Estimated by a model fitted to DFT

Within estimated r2SCAN+rVV10, F-43m InP(110) on top of Fd-3m Ge(100) is found to have a work of separation of 1.29 J/m².
Within estimated r2SCAN+rVV10, Pm-3m MgPd(100) on top of Ama2 Sr2SnS4(100) (remark: this method failed a lab check: work of separation) is found to have a work of separation of 1.11 J/m².
Fd-3m LaPt2(110) on top of P-3m1 Rb2PtC2(10-10) was studied in estimated r2SCAN+rVV10 (remark: this method failed a lab check: work of separation), where its work of separation equals 0.79 J/m².
Pm-3m CuAu3(110) on top of P21/c Pd7Se2(001) was studied in estimated r2SCAN+rVV10, where its work of separation equals 2.41 J/m².
Within estimated r2SCAN+rVV10, R-3 Mo3Te4(10-11) on I-42m Cu2HgSiTe4(110) (remark: this method failed a lab check: work of separation) is found to have a work of separation of 0.66 J/m².
Within estimated r2SCAN+rVV10, R-3m NaN3(01-12) on P-4m2 Si3Ge(210) [diamond structure (310)] is found to have a work of separation of 0.74 J/m².
Within estimated r2SCAN+rVV10, Pnma PtSi(011) on top of P-6m2 MoC(10-10) is found to have a work of separation of 2.64 J/m².
Within estimated r2SCAN+rVV10, P4/mmm CoPt(001) on top of Pm-3m PdCu3(111) is found to have a work of separation of 3.59 J/m².
Im-3m Fe(110) on top of P-4m2 InGaAs2(100) [zincblende (110)] was studied in estimated r2SCAN+rVV10 (remark: this method failed a lab check: work of separation), where its work of separation equals 2.4 J/m².
Within estimated r2SCAN+rVV10, Cmcm ScGe(010) on top of Pnma Ni3B(010) is found to have a work of separation of 3.49 J/m².
Within estimated r2SCAN+rVV10, Fm-3m NbN(100) on Pm-3m LaPd3(100) is found to have a work of separation of 2.28 J/m².
Within estimated r2SCAN+rVV10, P-6m2 NbN(10-10) on top of Fd-3m TiW(100) [bcc (100)] is found to have a work of separation of 3.69 J/m².
Within estimated r2SCAN+rVV10, R-3m CuInO2(01-12) on top of R-3m NaLuS2(0001) is found to have a work of separation of 0.5 J/m².
Within estimated r2SCAN+rVV10, Fm-3m Ag(110) on top of F-43m CdS(100) (remark: this method failed a lab check: work of separation) is found to have a work of separation of 1.1 J/m².
C2/m Gd3BiO3(100) on top of P-4m2 AlInP2(100) [zincblende (110)] was studied in estimated r2SCAN+rVV10, where its work of separation equals 1.5 J/m².
Within estimated r2SCAN+rVV10, P-3m1 Sb2Te(0001) on Pm-3m Fe4N(100) is found to have a work of separation of 2.04 J/m².
Within estimated r2SCAN+rVV10, Na(110) on a Sr-terminated SrVO3(001) substrate (remark: this method has passed no lab check, and failed one on pairs that react) is found to have a work of separation of 0.46 J/m².
I4/mmm In(001) on top of I4/mcm Ta2Ni(110) was studied in estimated r2SCAN+rVV10, where its work of separation equals 3.07 J/m².
Within estimated r2SCAN+rVV10, Pn-3m Cu2O(110) on top of Cmce Ba2PdF6(100) is found to have a work of separation of 1 J/m².
Fm-3m YH2(110) on top of Fm-3m LiBr(110) was studied in estimated r2SCAN+rVV10 (remark: this method failed a lab check: work of separation), where its work of separation equals 0.83 J/m².
Within estimated r2SCAN+rVV10, Fm-3m Ag(111) on Fm-3m Fe3Si(110) is found to have a work of separation of 2.56 J/m².
R-3m Bi(0001) on top of R-3m RbTbS2(10-11) was studied in estimated r2SCAN+rVV10 (remark: this method failed a lab check: work of separation), where its work of separation equals 0.25 J/m².
Within estimated r2SCAN+rVV10, Imma BaPbO3(001) on top of Cmce LaOS(201) is found to have a work of separation of 1.37 J/m².
Fm-3m HgPo(110) on P63/mmc AuSn(0001) was studied in estimated r2SCAN+rVV10, where its work of separation equals 1.57 J/m².